Values estimated by a neural network for materials that may not exist (not calculations):

| Formula | Symmetry | Functional | Modulus of rigidity [GPa] |
|---|---|---|---|
| Li2Y2In | R-3m | ML-r2SCAN meta-GGA | 25 |
| RaLa₅Zn₆ | #65 | ML-r2SCAN meta-GGA | 22 |
| La₂Th₂Ge₃ | #199 | ML-r2SCAN meta-GGA | 34 |
| LaU₃Te₄Au₄S₄ | #166 | ML-r²SCAN+rVV10 | 19 |
| CuPtAsSe₂ | #36 | ML-r2SCAN meta-GGA | 45 |
| Zr₅PdBi₃ | #193 | ML-r2SCAN meta-GGA | 55 |
| CuTi₂S₄ | #123 | ML-r²SCAN+D4 | 51 |
| Mo₂IrB₂ | #58 | ML-r2SCAN meta-GGA | 156 |